Machine-learning estimates, not calculations

Formula	Space group	Case	Functional	Result
In2O3	Ia-3	Cl hopping via vacancies, bixbyite, on O's site, paired with a vacancy of O, charge +1	surrogate r2SCAN	long-range migration barrier 2.65 eV
SiC	P63mc	As_C bound to a nearest-neighbour C vacancy, q = +3, 4H	estimated r2SCAN	activation energy for migration 5.33 eV
silicon	-	vacancy-assisted W on Si sites (with V_Si) [+2]	ML-r2SCAN	rate-limiting migration barrier 2.13 eV
MgO	-	Cl_int in charge state +1, rock-salt	estimated r2SCAN	diffusion barrier 1.47 eV
GaP	-	Hf interstitial in charge state +4, zinc-blende	estimated r2SCAN	kinetic barrier to long-range diffusion 2.28 eV
litharge-type SnO	-	Te on the O site paired with a O vacancy carrying total charge 0	ML-estimated r2SCAN	migration enthalpy 2.13 eV
zinc-blende BAs	-	Mn_B with a neighbouring V_B with charge -1	estimated r2SCAN	kinetic barrier to long-range diffusion 3.56 eV
α-quartz SiO2	-	Se_O with a neighbouring V_O in the +2 charge state	surrogate HSE06	migration barrier 3.95 eV
θ-Al2O3	-	Cr_int with charge +1	surrogate r2SCAN	migration energy 0.43 eV
ZnTe	F-43m	interstitial Pt diffusion, zinc-blende, charge +1	ML-predicted r2SCAN	long-range migration barrier 0.46 eV
YOF	-	Fe interstitial in charge state 0, rhombohedral	surrogate r2SCAN	kinetic barrier to long-range diffusion 1.66 eV
Si2N2O	Cmc21	Sr_int with charge +2, orthorhombic	ML-estimated HSE06	migration barrier 1.14 eV
GaSb	F-43m	mobile interstitial N [+1], zinc-blende	ML-estimated r2SCAN	energy barrier for diffusion (excluding formation) 0.75 eV
Cu2O	-	0 state of mobile interstitial S, cuprite	surrogate HSE06	kinetic barrier to long-range diffusion 0.62 eV
BeO	P63mc	vacancy-mediated Se_O (V_O partner) in the +2 charge state, wurtzite	surrogate r2SCAN	rate-limiting migration barrier 3.4 eV
CdTe	-	Cd-site Ti with an adjacent Cd vacancy in charge state 0, zinc-blende	ML-r2SCAN	activation energy for migration 1.56 eV
ZrO2	P42/nmc	C migration by the interstitial mechanism, tetragonal, charge +4	surrogate HSE06	long-range migration barrier 1.4 eV
fluorite CaF2	-	Ni interstitial in charge state +1	estimated HSE06	long-range migration barrier 1.54 eV
quartz-type GeO2	-	Sb(i) in the +1 charge state	surrogate HSE06	diffusion barrier 0.92 eV
LiTaO3	-	N on the O site paired with a O vacancy in charge state -1, rhombohedral	ML-r2SCAN	kinetic barrier to long-range diffusion 3.35 eV
Ir	-	Te_Ir–V_Ir complex, fcc	ML-r2SCAN	activation energy for migration 2.43 eV
AlN	P63mc	interstitially diffusing S in the +2 charge state, wurtzite	estimated r2SCAN	activation energy for migration 1.61 eV
cubic BN	-	Br_i^+1	ML-r2SCAN	kinetic barrier to long-range diffusion 2.52 eV
La2O3	P-3m1	+1 state of Cl in interstitial configuration, hexagonal	ML-estimated HSE06	kinetic barrier to long-range diffusion 1.32 eV
InP	F-43m	+1 state of Au interstitial, zinc-blende	ML-predicted r2SCAN	migration barrier 0.61 eV
ordered crystalline IGZO	P2/m	vanadium interstitial migration, charge state +3	ML-hybrid DFT (HSE06)	migration barrier 1.17 eV
ZnSe	F-43m	W_i in charge state +1, zinc-blende	ML-predicted r2SCAN	hopping barrier for long-range diffusion 0.96 eV
GaAs	F-43m	manganese hopping via vacancies, zinc-blende, on Ga's site, paired with a vacancy of Ga, charge +1	ML-estimated HSE06	rate-limiting migration barrier 2.31 eV
Ge	-	Sn on Ge moving with a neighbouring V_Ge, q = 0, diamond-cubic	estimated HSE06	migration enthalpy 1.08 eV
WC-type TaN	-	Sn on Ta moving with a neighbouring V_Ta	ML-estimated r2SCAN	energy barrier for diffusion (excluding formation) 3.6 eV
Sc2O3	-	Mo interstitial in charge state +2, bixbyite	ML-predicted HSE06	migration barrier 2.23 eV
orthorhombic NiSi	-	Sr on Si moving with a neighbouring V_Si	ML-predicted r2SCAN	migration barrier 2.13 eV